Estimated by a model fitted to DFT

Q: What does ML-estimated r2SCAN+rVV10 give for a tetragonal TiGa3(112)/tetragonal HfO2(100) stack (remark: this method failed a lab check: work of separation)?
A: The work per unit area to separate the interface into two free surfaces is 1.39 J/m2.

Task: estimate the ML-estimated r2SCAN+rVV10 result for Fdd2 Au2O3(110) on P4mm BaTiO3(110).
Answer: work per unit area to separate the interface into two free surfaces 2.16 J/m2

Task: estimate the ML-estimated r2SCAN+rVV10 result for a cubic HoTl(100)/WC-type ZrTe(11-20) stack.
Answer: work per unit area to separate the interface into two free surfaces 2.09 J/m2

Task: estimate the ML-estimated r2SCAN+rVV10 result for an orthorhombic Y3TaO7(100)/tetragonal HfO2(001) stack.
Answer: work per unit area to separate the interface into two free surfaces 1.43 J/m2

Q: What does ML-estimated r2SCAN+rVV10 give for a tetragonal Ti5Se4(100)/tetragonal FePt(101) stack?
A: The work per unit area to separate the interface into two free surfaces is 2.16 J/m2.

Task: estimate the ML-estimated r2SCAN+rVV10 result for Fm-3m TiN(100) on Pm-3m BaNbO3(110).
Answer: work per unit area to separate the interface into two free surfaces 1.23 J/m2

Q: What does ML-estimated r2SCAN+rVV10 give for a C15 LuIr2(111)/MAX-phase Ti2AlN(0001) stack?
A: The work per unit area to separate the interface into two free surfaces is 5.85 J/m2.

Task: estimate the ML-estimated r2SCAN+rVV10 result for Au(001) on KTaO3(110) (cubic perovskite structure) (remark: this method failed a lab check: a work of adhesion's change between two substrates).
Answer: reversible work per unit area to separate the interface into two free surfaces 0.64 J/m2

Q: What does ML-estimated r2SCAN+rVV10 give for a tetragonal La2O2Te(101)/rhombohedral CaCO3(10-14) stack?
A: The work per unit area to separate the interface into two free surfaces is 0.73 J/m2.

Task: estimate the ML-estimated r2SCAN+rVV10 result for Fd-3m LiGa(100) on R-3m MoB2(10-14).
Answer: work per unit area to separate the interface into two free surfaces 2.24 J/m2

Task: estimate the ML-estimated r2SCAN+rVV10 result for Fd-3m LaRu2(100) on Pnma NaMgF3(010) (remark: this method failed a lab check: work of separation).
Answer: work per unit area to separate the interface into two free surfaces 0.88 J/m2

Q: What does ML-estimated r2SCAN+rVV10 give for an orthorhombic SrCaSn(100)/tetragonal RbAlF4(100) stack?
A: The work per unit area to separate the interface into two free surfaces is 0.52 J/m2.

Task: estimate the ML-estimated r2SCAN+rVV10 result for an orthorhombic IrGe(001)/cubic SrTiO3(100) stack (remark: this method failed a lab check: work of separation).
Answer: work per unit area to separate the interface into two free surfaces 1.21 J/m2

Q: What does ML-estimated r2SCAN+rVV10 give for a 413 MAX phase AlTi4N3(0001)/B2 YAg(110) stack?
A: The work per unit area to separate the interface into two free surfaces is 2.98 J/m2.

Task: estimate the ML-estimated r2SCAN+rVV10 result for Pm-3n Mo3Ga(100) on P213 FeSi(100) (remark: this method failed a lab check: work of separation).
Answer: work per unit area to separate the interface into two free surfaces 4.28 J/m2

Q: What does ML-estimated r2SCAN+rVV10 give for B-terminated W2B(001) with a Ti(0001) overlayer (remark: this method has passed no lab check, and failed one on pairs that react)?
A: The reversible work per unit area to separate the interface into two free surfaces is 5.71 J/m2.

Task: estimate the ML-estimated r2SCAN+rVV10 result for a cubic TaN(100)/cubic SnTe(100) stack (remark: this method failed a lab check: work of separation).
Answer: work per unit area to separate the interface into two free surfaces 1.61 J/m2

Task: estimate the ML-estimated r2SCAN+rVV10 result for La(001) on NaF(110) (rock salt structure) (remark: this method failed a lab check: a work of adhesion's change between two substrates).
Answer: reversible work per unit area to separate the interface into two free surfaces 0.74 J/m2

Q: What does ML-estimated r2SCAN+rVV10 give for a cubic YPt3(100)/tetragonal Ca4As2O(001) stack (remark: this method failed a lab check: work of separation)?
A: The work per unit area to separate the interface into two free surfaces is 1.99 J/m2.

Q: What does ML-estimated r2SCAN+rVV10 give for a hexagonal Ru(0001)/cubic Ge(111) stack (remark: this method failed a lab check: work of separation)?
A: The work per unit area to separate the interface into two free surfaces is 3.14 J/m2.

Q: What does ML-estimated r2SCAN+rVV10 give for Pnnm Zr2Se(110) on Fm-3m TbN(100) (remark: this method failed a lab check: work of separation)?
A: The work per unit area to separate the interface into two free surfaces is 2.31 J/m2.

Task: estimate the ML-estimated r2SCAN+rVV10 result for a cubic SrPd2(110)/hexagonal Mg(0001) stack.
Answer: work per unit area to separate the interface into two free surfaces 2.3 J/m2

Q: What does ML-estimated r2SCAN+rVV10 give for an orthorhombic Pt3Ge2(101)/cubic LaNi2(100) stack?
A: The work per unit area to separate the interface into two free surfaces is 2.84 J/m2.

Q: What does ML-estimated r2SCAN+rVV10 give for a hexagonal Hf3Al3C5(0001)/tetragonal Zr3Te(101) stack?
A: The work per unit area to separate the interface into two free surfaces is 2.57 J/m2.

Q: What does ML-estimated r2SCAN+rVV10 give for P4/nmm CuMnAs(100) on Immm Li2PdO2(001) (remark: this method failed a lab check: work of separation)?
A: The work per unit area to separate the interface into two free surfaces is 1.14 J/m2.

Q: What does ML-estimated r2SCAN+rVV10 give for diamond-type C(001) with an In(101) overlayer (remark: this method failed its lab check)?
A: The reversible work per unit area to separate the interface into two free surfaces is 1.62 J/m2.

Task: estimate the ML-estimated r2SCAN+rVV10 result for a tetragonal ZrO2(001)/cubic Ge(111) stack.
Answer: work per unit area to separate the interface into two free surfaces 0.8 J/m2

Q: What does ML-estimated r2SCAN+rVV10 give for a TaN(10-10) (P-6m2)/tetragonal BaHI(001) stack (remark: this method failed a lab check: work of separation)?
A: The work per unit area to separate the interface into two free surfaces is 0.25 J/m2.

Q: What does ML-estimated r2SCAN+rVV10 give for a tetragonal NbTe4(100)/orthorhombic P2O5(100) stack (remark: this method failed a lab check: work of separation)?
A: The work per unit area to separate the interface into two free surfaces is 0.19 J/m2.

Q: What does ML-estimated r2SCAN+rVV10 give for Fm-3m CaS(100) on C2/m As2Te3(100)?
A: The work per unit area to separate the interface into two free surfaces is 0.28 J/m2.

Q: What does ML-estimated r2SCAN+rVV10 give for F-43m AlP(110) on Pnma SrTa2O6(100)?
A: The work per unit area to separate the interface into two free surfaces is 1.53 J/m2.

Task: estimate the ML-estimated r2SCAN+rVV10 result for a tetragonal Bi2O2Se(103)/rhombohedral CuRhO2(01-12) stack.
Answer: work per unit area to separate the interface into two free surfaces 1.22 J/m2